Machine-learning estimates, not calculations

ML-predicted r2SCAN+rVV10 predicts that Ti₂GaN(0001) (P6₃/mmc)/Zr₂Si(101) (I4/mcm) has a work of interfacial separation of 3.59 J/m^2.
ML-predicted r2SCAN+rVV10 predicts that LaZn(110) (Pm3̄m)/Dy(101̄1) (P6₃/mmc) has a work of interfacial separation of 1.95 J/m^2.
ML-predicted r2SCAN+rVV10 gives Cu₂CdSnS₄(001) (I4̄2m)/C(100) (Fd3̄m) a work of interfacial separation of 2.03 J/m^2.
ML-predicted r2SCAN+rVV10 gives the Co(0001)/CdF₂(110) interface (remark: this method failed a lab check: a work of adhesion's change between two substrates) a work of separation (WoS) of 1.14 J/m^2.
ML-predicted r2SCAN+rVV10 predicts that the Pb(111)/VSi₂(0001) interface (remark: this method has passed no lab check, and failed one on pairs that react) has a work of separation (WoS) of 1.42 J/m^2.
ML-predicted r2SCAN+rVV10 predicts that AlB₂(101̄2) (P6/mmm)/Ga₄GeO₈(001) (C2/m) (remark: this method failed a lab check: work of separation) has a work of interfacial separation of 2.93 J/m^2.
ML-predicted r2SCAN+rVV10 predicts that Ag(111) (Fm3̄m)/YRh₂(111) (Fd3̄m) has a work of interfacial separation of 2.35 J/m^2.
ML-predicted r2SCAN+rVV10 predicts that the Fe(110)/MgWO₄(1̄11) interface (remark: this method failed a lab check: a work of adhesion's change between two substrates) has a work of separation (WoS) of 1.56 J/m^2.
ML-predicted r2SCAN+rVV10 gives Nb₄AlC₃(0001) (P6₃/mmc)/Ru₂Si(100) (Pnma) a work of interfacial separation of 5.22 J/m^2.
ML-predicted r2SCAN+rVV10 predicts that C2/m TaAs2(20-1) on Fm-3m Ni(100) has a work of interfacial separation of 3.23 J/m^2.
ML-predicted r2SCAN+rVV10 predicts that Au(111) (Fm3̄m)/Th(111) (Fm3̄m) has a work of interfacial separation of 3.37 J/m^2.
ML-predicted r2SCAN+rVV10 gives Rb₂Te(111) (Fm3̄m)/BaZrO₃(110) (Pm3̄m) a work of interfacial separation of 0.29 J/m^2.
ML-predicted r2SCAN+rVV10 predicts that CdBr₂(0001) (P6₃mc) [4H polytype]/MoS₂(0001) (R3m) has a work of interfacial separation of 0.23 J/m^2.
ML-predicted r2SCAN+rVV10 gives Pca21 CoAsS(010) on P-31m BaSb2O6(10-12) a work of interfacial separation of 0.96 J/m^2.
ML-predicted r2SCAN+rVV10 predicts that BeSe(100) (F4̄3m)/Li₂Se(111) (Fm3̄m) has a work of interfacial separation of 0.78 J/m^2.
ML-predicted r2SCAN+rVV10 gives ZrPtGe(100) (Pnma)/Ta₂Ni(101) (I4/mcm) a work of interfacial separation of 3.99 J/m^2.
ML-predicted r2SCAN+rVV10 predicts that Ru₂Si(100) (Pnma)/TiSi₂(001) (Fddd) has a work of interfacial separation of 5.11 J/m^2.
ML-predicted r2SCAN+rVV10 predicts that VH₂(111) (Fm3̄m)/Li₂S(111) (Fm3̄m) (remark: this method failed a lab check: work of separation) has a work of interfacial separation of 0.41 J/m^2.
ML-predicted r2SCAN+rVV10 predicts that LaPb₃(100) (Pm3̄m)/TbTe(100) (Fm3̄m) has a work of interfacial separation of 0.95 J/m^2.
ML-predicted r2SCAN+rVV10 gives Im-3m Na(111) on R3m BaTiO3(11-20) (remark: this method failed a lab check: work of separation) a work of interfacial separation of 0.83 J/m^2.
ML-predicted r2SCAN+rVV10 gives Mo₃Si(111) (Pm3̄n)/YZn(111) (Pm3̄m) a work of interfacial separation of 3.21 J/m^2.
ML-predicted r2SCAN+rVV10 gives YGe₃(010) (Cmcm)/Ge(100) (Fd3̄m) (remark: this method failed a lab check: work of separation) a work of interfacial separation of 2.41 J/m^2.
ML-predicted r2SCAN+rVV10 predicts that P63/mmc Mg(0001) on Pm-3n Nb3Au(100) has a work of interfacial separation of 2.51 J/m^2.
ML-predicted r2SCAN+rVV10 predicts that the La(111)/LaAlO₃(101̄0) interface (remark: this method failed a lab check: a work of adhesion's change between two substrates) has a work of separation (WoS) of 1.57 J/m^2.